Estimates, from a fitted model

# ML-estimated electron affinity E_A [eV]; ML-estimated formation enthalpy [eV/atom]; ML-estimated highest zone-centre phonon frequency [cm⁻¹]; ML-estimated band gap [eV]; ML-estimated elastic modulus [gigapascals]
SnH5CN2F3 (Pm-3m): 2.63 -0.9 3094 4.4 19
CsPdI3: 3.97 -0.9 202 1.3 14
Br3N (Pnma): 4.12 0.19 801 2.8 13
CsNa2As: 1.37 -0.50 162 0.70 21
Ni2SbH4CO3N: 3.27 -0.70 2873 2.6 55
Lu2S4Sn: 3.15 -1.7 317 1.9 78
In2AsO2: 4.09 -1.3 531 0.72 78
Na0.9Ag0.1Cl: 1.23 -2.0 207 5.9 30